Q: What does ML-r²SCAN give for CaSc2O4 (Fd-3m) (remark: without LO-TO splitting)?
A: The top zone-centre optical mode is 629 cm^-1.

Q: What does ML-r²SCAN give for CaAl21Ni8Ge22 (Cmcm)?
A: The estimated bandgap energy is 0.0 eV.

Q: What does ML-r2SCAN+rVV10 with HSE06 band edges give for a GeTe(111) (Fm-3m)/SiC(110) (F-43m) junction?
A: The VBO (GeTe relative to SiC) is 1.7 eV.

Task: estimate the ML-r2SCAN+rVV10 result for CuCrP2S6 (P2_1/c).
Answer: estimated bandgap energy 1.4 eV